Estimates, from a fitted model

# ML-estimated tensile modulus [gigapascals]; ML-estimated highest phonon frequency [cm⁻¹]; ML-estimated thermal conductivity [W m⁻¹ K⁻¹]
BeGeAs2 | 128 555 37.1
Ni₀.₉Pd₀.₁ | 209 289 144
V2In3H2N | 118 1147 3.25
TaC0.9443N0.0497 | 511 642 48.9
Sc₁.₂₆Yb₀.₇₄Si₂O₇ | 203 1086 5.1
Zr₄TiB₄C | 337 808 33.6
Zr₀.₃Sn₀.₇O₂ | 265 776 28.8
ZrBa₂ | 20.6 129 4.31
CoSi0.91Ge0.09 | 280 444 5.0
Cr₃Sn | 172 265 6.4
Ti6AlSnN4 | 278 590 6.5
cubic Ti₀.₁₇Ta₀.₈₃C (#225) | 527 694 39.4
Ti₂V₂Hf₀.₀₆C₂.₉₄N | 457 746 21.6
Fe2.73Ge1.27N0.86 (I4/mcm) | 187 594 6.2
K₂TeC₂ | 28.6 1481 2.43
Si12Rh31 | 244 380 11.3
Rb3LaP3H5 | 26.8 2093 1.34
SrLi₂TaO₃ | 172 693 4.01
Zr₀.₉₂V₀.₀₈C | 394 585 21.6
cubic Al₀.₈Co₁.₈₉₆Ni₄.₄₂₄W₀.₈₈ (#221) | 253 311 23.6
VTa5N6 | 500 691 32.6
Bi2Zr2S7 | 53 352 1.21
TiCr₁₂ | 277 396 31.9
NiTiIn | 151 264 5.5
cubic Zn₂GaSbO₆ (#225) | 205 766 4.88
Tl2Ba(TeO4)2 | 61 756 1.19
W₃N₂O₁₄ | 65 1602 2.63
AgMn | 95 197 46.7
Sc₀.₃₅Yb₁.₆₅Si₂O₇ | 192 1044 3.94
Ta₂SeC₂ | 180 776 18.2
AlRu₂ | 253 340 19.6
Sn5Rh6 | 170 246 11.1